Estimated by a model fitted to DFT

ML-estimated HSE06 run on IGZO (space group P2/m), Cr-Zn pair (Cr(i)–Zn(Ga)), long-range-ordered alloy finished: binding energy (positive if they attract) (between neutral defects) = 2.97 eV
estimated HSE06 run on α-beryllium oxide, vacancy-Ti pair (VO–TiBe) finished: binding energy (positive if they attract) (Ti_Be(+1) + v_O(+1) → Ti_Be–v_O(+2)) = 1.89 eV
ML-HSE06 run on zinc-blende gallium arsenide, Ti-I pair (TiGa–IAs) finished: binding energy (positive if they attract) (I_As(+2) + Ti_Ga(0) → I_As–Ti_Ga(+2)) = 0.27 eV
surrogate HSE06 run on α-quartz silica, Li-Be pair (Li(i)–Be(Si)) finished: binding energy (positive if they attract) (Fermi level at mid-gap) = 3.12 eV
ML-HSE06 run on beta-gallium oxide (space group C2/m), O-F pair (O(i)–F(i)) finished: binding energy (positive if they attract) (Fermi level at the host's own trapped hole's level) = 0.3 eV
ML-estimated HSE06 run on bixbyite In2O3 (space group Ia-3), C on In's site next to Mn on In's site finished: binding energy (positive if they attract) (C_In(+1) + Mn_In(+2) → C_In–Mn_In(+3)) = 0.39 eV
ML-HSE06 run on wurtzite aluminum nitride (space group P63mc), vacancy-Ag pair (VAl–AgAl) finished: binding energy (positive if they attract) (between neutral defects) = 1.41 eV
ML-HSE06 run on corundum (alumina), Ti-P pair (TiAl–PO) finished: binding energy (positive if they attract) (P_O(+5) + Ti_Al(+1) → P_O–Ti_Al(+6)) = -1.65 eV